Machine-learning estimates for possibly hypothetical materials.

According to ML-r²SCAN, PtCaO₂ [R-3m] has a lattice contribution to the thermal conductivity at 300 K (directional average, single isotope per element, r2SCAN + BTE) of 23 W/m·K.
At the ML-r2SCAN+rVV10 level, BaCa₃S₄ [P6₃/mmc] (at 300 K) shows an isotopically pure lattice thermal conductivity of 6 W/m·K.
At the ML-r²SCAN level, Na6Dy4Mg5S14 [Ibam] (at 300 K) shows an isotopically pure lattice thermal conductivity of 1.5 W/m·K.
At the ML-r2SCAN+rVV10 level, KPuCd₄Si₂Se₁₂ [Pmn2₁] shows a lattice contribution to the thermal conductivity at 300 K (directional average, single isotope per element, r2SCAN + BTE) of 0.5 W/m·K.
According to ML-r²SCAN, BaAu₂SnSe₄ [I222] has a lattice contribution to the thermal conductivity at 300 K (directional average, single isotope per element, r2SCAN + BTE) of 0.8 W/m·K.
At the ML-r2SCAN+rVV10 level, YHS [P-6m2] (at 300 K) shows an isotopically pure lattice thermal conductivity of 34 W/m·K.
At the ML-r²SCAN level, CuAuAl₂Te₄ [Pc] (temperature: 300) shows a lattice contribution to the thermal conductivity at 300 K (directional average, single isotope per element, r2SCAN + BTE) of 1.0 W/m·K.
At the ML-r²SCAN level, CsErHgTe₃ [Cmcm] shows a lattice contribution to the thermal conductivity at 300 K (directional average, single isotope per element, r2SCAN + BTE) of 0.7 W/m·K.